According to ML-r2SCAN+U, triclinic Co2CaPbF8 (P-1) (remark: without LO-TO splitting) has a highest-frequency Γ mode without LO–TO splitting of 461 1/cm.
At the ML-r²SCAN level, monoclinic Ga2Bi4O9 (P2_1/c) (remark: without LO-TO splitting) shows a highest-frequency Γ mode without LO–TO splitting of 721 1/cm.